Estimates, from a fitted model

SrTbLiSe<sub>3</sub> has a room-temperature ML-estimated direct gap of 3.0 electron-volts.